Machine-learning estimates, not calculations

According to ML-r²SCAN+rVV10, the tetragonal BaNb$_4$O$_6$(001)/tetragonal Ni$_3$P(110) interface has a work of separation of 1.62 J m⁻².

According to ML-r²SCAN+rVV10, the orthorhombic MoGe$_2$(101)/rhombohedral MgTiO$_3$(01-12) interface (remark: this method failed a lab check: work of separation) has a work of separation of 1.16 J m⁻².